Estimated by a model fitted to DFT

CdTe, +1 state of diffusing Cr interstitials, zinc-blende; ML-predicted r2SCAN; migration barrier 0.5 eV
zinc-blende InP, Ni_int [0]; estimated r2SCAN; activation energy for migration 0.69 eV
GeO2, Nb interstitial, q = +2, α-quartz; estimated r2SCAN; kinetic barrier to long-range diffusion 0.86 eV
HfO2, vacancy-assisted N on O sites (with V_O) [+1], polar orthorhombic; ML-predicted HSE06; long-range migration barrier 1.3 eV